A fitted model's guesses for materials that may not exist (not first-principles results)

ML-r2SCAN gives tetragonal Ca7Cu6Ag2Sn4Ge [I41md, no. 109] an estimated E_gap of 0.00 eV.